Estimates for ideal, clean interfaces

Crystal & Theory & Remark & Work of separation [J/m²] \\
\hline
Im-3m W(110) on P21/c Ba2Bi2O5(100) & ML-r2SCAN+rVV10 & this method failed a lab check: work of separation & 1.8 \\
hexagonal MnAs(10$\bar{1}$0)/hexagonal Ti(10$\bar{1}$0) interface & ML-r2SCAN+rVV10 & - & 3.3 \\
hexagonal Mg(0001)/orthorhombic Ta$_5$B$_6$(111) interface & ML-r2SCAN+rVV10 & - & 2.5 \\
η′-Cu$_6$Sn$_5$(001)/tetragonal CuGaS$_2$(110) interface & ML-r2SCAN+rVV10 & this method failed a lab check: work of separation & 1.1 \\
hexagonal La(0001)/trigonal MgI$_2$(01$\bar{1}$1) interface & ML-r2SCAN+rVV10 & this method failed a lab check: work of separation & 0.8 \\
Fm-3m MgS(100) on Pbcn AlTaO4(010) & ML-r2SCAN+rVV10 & - & 0.6 \\
hexagonal Co(0001)/orthorhombic Sn$_2$S$_3$(001) interface & ML-r2SCAN+rVV10 & this method failed a lab check: work of separation & 1.5 \\
P6/mmm Li3N(11-20) on Pnma Ca2Sn(001) & ML-r2SCAN+rVV10 & - & 1.2 \\
Cmc21 Rb2Se3(110) on I41/a SrWO4(101) & ML-r2SCAN+rVV10 & - & 0.5 \\
tetragonal Nb$_5$Te$_4$(110)/α-MoGe$_2$(001) interface & ML-r2SCAN+rVV10 & - & 1.5 \\
hexagonal Ho(0001)/orthorhombic Ni$_2$Ge(100) interface & ML-r2SCAN+rVV10 & - & 3.4 \\
CuAu(101) on TiB(101) (FeB type) & ML-r2SCAN+rVV10 & this method has passed no lab check, and failed one on pairs that react & 3 \\
orthorhombic BaPd(010)/cubic YIr$_2$(111) interface & ML-r2SCAN+rVV10 & - & 2.1 \\
cubic YPt$_3$(110)/cubic Ir(110) interface & ML-r2SCAN+rVV10 & - & 4.4 \\
cubic Fe(110)/rock-salt TbAs(100) interface & ML-r2SCAN+rVV10 & - & 2.3 \\
Sc(0001) on Pt-ended PtCoO$_2$(0001) (delafossite type) & ML-r2SCAN+rVV10 & this method has passed no lab check, and failed one on pairs that react & 7 \\
C15 LuIr$_2$(111)/hexagonal Ti(0001) interface & ML-r2SCAN+rVV10 & - & 6.2 \\
trigonal Co$_2$AlSi$_2$(01$\bar{1}$1)/cubic LuMg(100) interface & ML-r2SCAN+rVV10 & - & 3.3 \\
R-3m As(0001) on P42/mnm MoO2(101) & ML-r2SCAN+rVV10 & - & 0.8 \\
cubic Fe(110)/orthorhombic CaTi$_2$O$_4$(010) interface & ML-r2SCAN+rVV10 & - & 2.9 \\
4H-CdBr$_2$(0001) [4H polytype]/rhombohedral CdCl$_2$(0001) interface & ML-r2SCAN+rVV10 & - & 0.2 \\
hexagonal AlB$_2$(0001)/cubic Laves phase YPt$_2$(110) interface & ML-r2SCAN+rVV10 & - & 3.9 \\
Im-3m Nb(100) on I41/amd In2S3(001) & ML-r2SCAN+rVV10 & this method failed a lab check: work of separation & 3.3 \\
L21 Co$_2$MnAl(100)/tetragonal ZrO$_2$(001) interface & ML-r2SCAN+rVV10 & this method failed a lab check: work of separation & 2 \\